Ni5Zn (P63/mcm), (11-22) surface by ML-DFT (r2SCAN) -> work function Φ 4.6 eV
monoclinic Al7LuN8 (Cm, #8), nitrogen interstitial by ML-r2SCAN with HSE06 band edges (remark: further charges may be stable) -> charge-state transition level (0/-) referenced to the VBM 2.6 eV
Ga7Te10 (01-12)/CuRhO2 (01-12) by ML-r2SCAN+rVV10 with HSE06 band edges -> hole barrier from Ga7Te10 into CuRhO2 0.5 eV
orthorhombic Pt4Ni2In4La2Sr(101) (Pnma, #62) by ML-RPBE -> DFT-RPBE adsorption energy E_ads of N -0.2 eV
amorphous Lu0.52Ba0.21Zr0.18Si0.09OxNy (N/(N+O) = 0.11) by ML-r2SCAN+rVV10 (remark: a learned potential made the glass) -> Young's modulus of elasticity 89 GPa
LaZn5 on top of AlGaAs2 (110) by ML-DFT (r2SCAN) -> specific interface energy γi 0.3 J/m²
NaNbO3/PbZr0.5Sn0.5O3 heterojunction, strained to KTaO3 (001) by an ML model of a dielectric-dependent hybrid with spin–orbit coupling (remark: this method failed a lab check) -> hole barrier from NaNbO3 into PbZr0.5Sn0.5O3 -0.6 eV
triclinic C12H18Br3NO2Si2Ti (P-1, #2) by ML-r2SCAN+rVV10 -> effective mass (holes) 9 m_0
monoclinic Fe3W9Si4(102) (Pm, #6) by ML-DFT (r2SCAN) -> specific surface energy 2.8 J/m²
tetragonal K5Cl4F (I4/mmm, #139) by ML-r2SCAN+rVV10 -> effective mass (holes) 4 m_0
monoclinic Ti8OBi2(001) (C2/m, #12) by ML-r2SCAN+rVV10 -> work function Φ 3.9 eV
ZnTe (P63mc), Zn migration by the vacancy mechanism, charge: 2, path: the easiest by ML-r2SCAN+rVV10 on a learned potential's paths -> barrier height for migration 1.2 eV
Yb3Ge5 on top of ZnO (000-1) by ML-r2SCAN with HSE06 band edges (remark: this method failed a lab check) -> n-type barrier height 0.0 eV
orthorhombic MnMg3CsAs3 (Pnma, #62) by ML-r2SCAN+rVV10 -> ΔHf -0.8 eV per atom
triclinic PbHg5SrSe6S5 (P-1, #2) by ML-DFT (r2SCAN) -> high-frequency relative permittivity 8
interface between a-SmO0.91N0.39 and GaN by ML-r2SCAN with hybrid band edges (remark: a learned potential made the glass; this method failed a lab check; 4f levels left out) -> electron barrier from GaN into Sm1O0.91N0.39 0.6 eV
amorphous Nb0.89Ta0.11OxNy (N/(N+O) = 0.41) by ML-r2SCAN with HSE06's shift (remark: a learned potential made the glass; this method failed a lab check) -> estimated Tauc band gap 3.0 eV
Zr3Re3TaBe2 (P4322), (001) surface by ML-DFT (r2SCAN) -> specific surface energy 2.6 J/m²
GaPSb (Sb content 81.25%)/MgS0.5Se0.1875Te0.3125 heterojunction, strained to InP (001) by ML-HSE06 with spin–orbit coupling (remark: this method failed a lab check) -> hole barrier from GaP0.1875Sb0.8125 into MgS0.5Se0.1875Te0.3125 1.8 eV
DyTeF (P-6m2) by ML-DFT (r2SCAN) (remark: without LO-TO splitting) -> top zone-centre optical mode 306 cm-1
stannite-type ZnCu2GeTe4, Va_Cu migration, ion charge: 1, path: the easiest by ML-HSE06 on a learned potential's paths -> barrier height for migration 1.0 eV
LiMo2AsS3 (Pm), (031) surface, from the bulk band edges by ML-DFT (r2SCAN) -> E_vac − E_VBM 4.9 eV
amorphous Y2O3-doped GeO2 (22 mol% Y2O3) by an ML model of a learned potential -> density ρ 4.2 g/cc
orthorhombic perovskite-structured NaTaO3 (120) with a Bi (0001) overlayer by ML-r2SCAN+rVV10 (remark: this method failed a lab check) -> work of separation (WoS) 0.2 J/m²